1. triclinic Bi$_2$KLaMo$_2$O$_{11}$ (P$\bar{1}$, #2): ML-r2SCAN bulk modulus K 44.0 GPa
2. YScCS (R3m): ML-r2SCAN bulk modulus K 120 GPa
3. orthorhombic CSb$_2$Ti$_4$ (Cmc2$_1$, #36): ML-r2SCAN bulk modulus K 117 GPa
4. Mn11Pd29 (I4/m): ML-r2SCAN bulk modulus K 161 GPa
5. cubic intermetallic V$_6$PtAg (Pm$\bar{3}$, #200): ML-r2SCAN bulk modulus K 168 GPa
6. triclinic Ge$_2$InLi$_3$Na$_2$S$_8$ (P$\bar{1}$, #2): ML-r2SCAN bulk modulus K 28.7 GPa
7. tetragonal intermetallic Ni$_3$Pt$_4$ (I4/mmm, #139): ML-r2SCAN bulk modulus K 236 GPa
8. VAu5BeSb3 (Fmmm): ML-r2SCAN+rVV10 bulk modulus K 99 GPa